Estimated by a model fitted to DFT

We ran surrogate HSE06 on a single P atom replacing N next to As occupying one Ga site in wurtzite GaN in P63mc and found that its binding energy with the Fermi level at the valence band's top is 0.27 eV.
We ran estimated HSE on a pair made of a Cl interstitial and a vanadium interstitial in diamond cubic silicon and found that its binding energy (positive if they attract) (Cl_i(+1) + vanadium_i(+1) → Cl_i–vanadium_i(+2)) is 0.53 eV.
We ran surrogate HSE06 on migration of interstitial Fe in HfO2 in Pca21 (polar orthorhombic, charge +2) and found that its migration enthalpy is 2.73 eV.
We ran ML-estimated HSE06 on lithium substituting for gallium paired with a chlorine atom at an interstitial site in zinc-blende GaSb and found that its reaction energy gain for Li_Ga(-2) + Cl_i(+1) + h⁺ → Li_Ga–Cl_i(0) is 0.92 eV.
We ran ML-HSE06 on an aluminum atom occupying a zinc site next to chlorine in place of one tellurium atom in zinc-blende ZnTe and found that its energy lowering upon pairing, Al_Zn(+1) + Cl_Te(+1) → Al_Zn–Cl_Te(+2) is -0.15 eV.
We ran surrogate HSE06 on lutetium substituting for silicon beside boron replacing a germanium atom in zinc-blende SiGe (an ordered alloy) and found that its energy gain upon B_Ge(-1) + Lu_Si(-1) → B_Ge–Lu_Si(-2) is 0.05 eV.
We ran ML-estimated HSE06 on aluminum on the zirconium site next to silicon substituting for zirconium in monoclinic ZrO2 in P21/c (remark: shallow levels aren't counted) and found that its transition level above valence band (0/-1) is 1.01 eV.
When Co(i) [+3] in quartz-type GeO2 is calculated with surrogate r2SCAN, the migration barrier is 0.5 eV.
We ran surrogate HSE06 on a complex of B substituting for Y and Al at a site normally held by Y at nearest-neighbour separation in bixbyite Y2O3 and found that its reaction energy gain for Al_Y(0) + B_Y(+1) → Al_Y–B_Y(+1) is 0.83 eV.
We ran ML-estimated HSE06 on Ca at a site normally held by Si next to the La-on-Zr substitution in ZrSiO4 in I41/amd (remark: shallow levels aren't counted) and found that its energy of the +1/0 transition above the valence band top is 0.62 eV.
We ran ML-HSE06 on B substituting for Be paired with one K atom in an interstitial position at nearest-neighbour distance in wurtzite BeO and found that its binding energy with pair and constituents neutral is 4.04 eV.
We ran ML-predicted HSE06 on substitutional Ti on the Mo sublattice paired with Y in place of one Mo atom in 2H-MoS2 (remark: shallow levels aren't counted) and found that its charge transition level (-2/-3) below the conduction band minimum is 0.19 eV.
When Mn substituting for Zn in the first coordination shell of Cl occupying one O site in wurtzite ZnO is calculated with ML-estimated HSE06, the pair binding energy at total charge +2 is -0.52 eV.
When Cu_B with a neighbouring V_B carrying total charge +1 in zinc-blende BAs is calculated with surrogate r2SCAN, the energy barrier for diffusion (excluding formation) is 2.99 eV.
When the 1NN complex of substitutional Mn on the Si site with S occupying one C site in 4H-SiC is calculated with estimated HSE06, the complex binding energy, Mn_Si(-1) + S_C(+2) → Mn_Si–S_C(+1) is 1.76 eV.
We ran ML-HSE06 on a nearest-neighbor pair of an extra, interstitial chromium atom and a Cu_La substitution in A-La2O3 and found that its binding energy (positive if they attract) (Cu_La(-2) + Cr_i(+2) → Cu_La–Cr_i(0)) is 1.89 eV.
We ran estimated r2SCAN on Sr_Al + V_Al complex with charge -4 in α-Al2O3 and found that its migration energy is 2.6 eV.
We ran ML-HSE06 on Mg in place of one Hf atom beside a F_O substitution in hafnon, HfSiO4 (remark: shallow levels aren't counted) and found that its ε(-1/-3) above the valence band maximum is 6.42 eV.
We ran ML-predicted HSE06 on an empty N lattice site and Fe substituting for Al side by side in wurtzite AlN and found that its complex binding energy for total charge -1 is 1.79 eV.
We ran surrogate r2SCAN on Co(i) in charge state 0 in CaF2 (fluorite-type) and found that its energy barrier for diffusion (excluding formation) is 0.98 eV.
We ran ML-predicted HSE06 on the Ag_Zn-C_S pair in zinc-blende ZnS and found that its association energy for Ag_Zn(0) + C_S(+1) → Ag_Zn–C_S(+1) is 1.71 eV.
When Sb at a site normally held by Si and the H_i defect side by side in β-Si3N4 is calculated with ML-HSE06, the binding energy for E_F pinned at the conduction band's bottom is -0.46 eV.
When the nearest-neighbour configuration of interstitial K and the C interstitial in α-quartz SiO2 is calculated with ML-HSE06, the binding energy of the +2 complex is -0.6 eV.
We ran estimated HSE06 on the Mn_Sn-P_O complex in rutile SnO2 and found that its binding energy associated with Mn_Sn(+1) + P_O(+3) → Mn_Sn–P_O(+4) is 2.14 eV.
When the 1NN complex of an extra Be atom between lattice sites with the Si monovacancy in sinoite (Si2N2O) is calculated with ML-HSE06, the fixed-charge binding energy (q = -2) is 5.89 eV.
We ran ML-HSE06 on the nearest-neighbour configuration of an extra Co atom between lattice sites and the V_Sn defect in tetragonal SnO and found that its complex binding energy, v_Sn(-2) + Co_i(+2) → v_Sn–Co_i(0) is 2.29 eV.
We ran surrogate r2SCAN on Co interstitial with charge 0 in CdTe in F-43m (zinc-blende) and found that its hopping barrier for long-range diffusion is 0.39 eV.
We ran ML-HSE06 on a complex of one S atom in place of a host O atom and one As atom in place of a host Ga atom at nearest-neighbour separation in beta-Ga2O3 in C2/m (remark: shallow levels aren't counted) and found that its +2/0 charge-state transition energy above the VBM is 2.83 eV.
When a nearest-neighbor pair of a Na_i interstitial and substitutional F on the O sublattice in anatase TiO2 is calculated with ML-predicted HSE06, the binding energy (positive if they attract) (F_O(+1) + Na_i(+1) → F_O–Na_i(+2)) is -0.11 eV.
We ran estimated HSE06 on a missing O atom next to an extra, interstitial K atom in bixbyite Sc2O3 and found that its binding energy of the neutral pair is 1.24 eV.
When nitrogen substituting for oxygen beside boron substituting for indium in bixbyite In2O3 is calculated with estimated HSE06, the association energy for B_In(0) + N_O(0) → B_In–N_O(0) is 0.59 eV.
When the Ge_W-Mg_W pair in 2H-WS2 in P63/mmc is calculated with ML-predicted HSE06, the binding energy in the neutral charge state is 0.53 eV.